# Machine-learning estimates for real and hypothetical materials

Calculations on Al2FeCuSn2 (Im-3, #204) with ML-r2SCAN+rVV10 yield a bulk modulus of 91 GPa.

Calculations on an InAlP (68.75% In)/ZnMgS (56.25% Zn) heterostructure on ZnS0.9375Te0.0625(001) with ML-HSE06 + SOC (remark: this method failed a lab check) yield a hole barrier from the first layer into the second of 1.6 eV.

With ML-DFT-r2SCAN, we obtain for BaPd2In (P-3m1, #164) a plasma frequency of 4.7 eV.

Calculations on aluminum interstitial migration in Zr6Zn7Al16 (Fm-3m, #225) (path: the easiest) with ML-r2SCAN on a learned potential's paths yield a migration barrier of 1.2 eV.

Calculations on CrNi9Mg2 (P4/mmm, #123) with ML-DFT-r2SCAN yield a bulk modulus of 168 GPa.

Calculations on tetragonal Sn (110) on cubic SnTe (111) with ML-r2SCAN+rVV10 with HSE06 band edges (remark: this method failed a lab check) yield an electron barrier of 0.4 eV.

Calculations on Ni2Si on H-terminated diamond(110) with ML-DFT-r2SCAN yield an interface energy of 1.1 J/m².

With ML-r2SCAN with hybrid band edges, we obtain for the interface between Zr0.6Al0.4O0.72N0.72 and 4H-SiC (remark: a learned potential made the glass; this method failed a lab check) an electron barrier of -0.2 eV.

With ML-r2SCAN+rVV10 with HSE06 band edges, we obtain for BiOBr monolayer on an Au (100) electrode (remark: this method failed a lab check) an electron barrier of -0.2 eV.

Calculations on Al on Si's site in Ca2Mg2GeSi (P4mm) with ML-DFT-HSE06 (remark: further charges may be stable) yield a transition level above valence band (0/-1) of 0.0 eV.

With an ML model of a learned potential, we obtain for amorphous Ge6As35Se59 (at.%) a density of 4.2 g/cm³.

Calculations on a (0001) slab of Ba7Rh6O21 (P6_3mc, #186) with an ML model of the study of adsorption in HSE06 (starting from r2SCAN's structures) yield an adsorption energy of H by HSE06 of -1.9 eV.